Surrogate-model predictions

* InAs(110) (F-43m)/Li$_2$Se(110) (Fm-3m): ML-r2SCAN+rVV10 work of separation W$_{sep}$ 1 J/m^2
* Bi$_2$Ru$_2$O$_7$(100) (Fd-3m)/PdCu$_3$(100) (Pm-3m): ML-r2SCAN+rVV10 work of separation W$_{sep}$ 1.7 J/m^2
* RhTe(10-10) (P6$_3$/mmc)/RbO(011) (Immm): ML-r2SCAN+rVV10 (remark: this method failed a lab check: work of separation) work of separation W$_{sep}$ 0.3 J/m^2
* LuIr$_2$(100) (Fd-3m)/PrPt$_2$(100) (Fd-3m): ML-r2SCAN+rVV10 work of separation W$_{sep}$ 4.8 J/m^2
* Ta$_2$AlC(0001) (P6$_3$/mmc)/Li$_3$Sb(110) (Fm-3m): ML-r2SCAN+rVV10 (remark: this method failed a lab check: work of separation) work of separation W$_{sep}$ 2.5 J/m^2
* Pm-3m YMg(100) on Pm-3n Nb3Au(111): ML-r2SCAN+rVV10 work of separation W$_{sep}$ 3.1 J/m^2
* Ni(001)/RuB$_2$(110) interface: ML-r2SCAN+rVV10 (remark: this method has passed no lab check, and failed one on pairs that react) work of separation W$_{sep}$ 4.5 J/m^2
* BaAg$_5$(0001) (P6/mmm)/ZnFe$_2$O$_4$(111) (Fd-3m): ML-r2SCAN+rVV10 (remark: this method failed a lab check: work of separation) work of separation W$_{sep}$ 1.8 J/m^2
* ScS(100) (Fm-3m)/GaTe(20-1) (C2/m): ML-r2SCAN+rVV10 (remark: this method failed a lab check: work of separation) work of separation W$_{sep}$ 0.4 J/m^2
* P3112 V6C5(0001) on R-3m TlSbTe2(0001): ML-r2SCAN+rVV10 (remark: this method failed a lab check: work of separation) work of separation W$_{sep}$ 0.8 J/m^2
* MoSi$_2$(101) (I4/mmm)/PtSi(100) (Pnma): ML-r2SCAN+rVV10 work of separation W$_{sep}$ 3.2 J/m^2
* PtCoO$_2$(0001) (R-3m)/Ta$_5$Si$_3$(101) (I4/mcm): ML-r2SCAN+rVV10 work of separation W$_{sep}$ 6.5 J/m^2